Every entry in this file is a machine-learned estimate of what the listed functional would return, not a calculated or measured result. Some random noise has been added.

The entry for interstitial Pt at the Si(001) face beneath a layer of PtGe (remark: an idealized interface) records the ML-r2SCAN energy of segregation (dopant at the optimal interface site minus dopant in the semiconductor) as -1.22 eV.
The ML-r2SCAN value of the segregation energy (energy change on moving the dopant from inside the semiconductor to its most stable interface site) for the In-on-Si substitution at the junction of amorphous Dy0.6Hf0.4O1.7 and SiGe3(001) (remark: an idealized interface; a learned potential made the glass) is about -0.68 eV.
For an extra Li atom between lattice sites located at the SiGe(001)/Li (bcc) boundary (remark: an idealized interface), ML-r2SCAN gives the segregation energy per atom (most stable interface position minus a position inside the semiconductor) as 0.08 eV.
Note on the Ge-on-Si substitution sitting between the WB film and the Si(110) surface (remark: an idealized interface): bulk-to-interface segregation energy with ML-r2SCAN is -0.1 eV.
Within the ML-r2SCAN approximation, the segregation energy (best interface site versus semiconductor bulk, negative values favour pile-up) for an extra Ru atom between lattice sites at the Ta2AlC (MAX phase)/Si(111) interface (remark: an idealized interface) takes the value -3.2 eV.
Q: What is the ML-r2SCAN segregation energy (dopant energy at the best interface site minus that inside the semiconductor) for an interface between amorphous Sc2O3 and Si3Ge(001) containing Ta at an interstitial site (remark: an idealized interface; a learned potential made the glass)? A: -2.4 eV.
For the In_Si substitutional defect at the buried interface of W-covered SiGe(001) (remark: an idealized interface), we find the ML-r2SCAN segregation energy per atom (most stable interface position minus a position inside the semiconductor) to be -0.79 eV.
For a system consisting of C on a host lattice site at the Si(001) face beneath a layer of ZrNi2Si2 (remark: an idealized interface), the ML-r2SCAN energy of segregation (dopant at the optimal interface site minus dopant in the semiconductor) is about -0.4 eV.
